Output of a DFT surrogate for known or invented materials

When the AgNbO₃/KTaO₃ heterojunction, (001) orientation, at the in-plane lattice constant of PrScO₃ is calculated with an ML model of a dielectric-dependent hybrid + spin-orbit coupling (remark: this method failed a lab check), the electron barrier from the first layer into the second is 0.65 eV. We ran an ML model of a dielectric-dependent hybrid + spin-orbit coupling on the PbHfO₃/Ba₀.₅Pb₀.₅Hf₀.₇₅Ti₀.₂₅O₃ heterojunction, (001) orientation, at the in-plane lattice constant of LaLu₀.₇₅Y₀.₂₅O₃ (remark: this method failed a lab check) and found that its electron barrier from the first layer into the second is 0.10 eV.